1. CoAl(110) bonded to Ta-terminated TaN(10−12) (tungsten carbide structure): ML-r2SCAN+rVV10 (remark: this method failed a lab check) work of separation W_sep 3.88 J m⁻²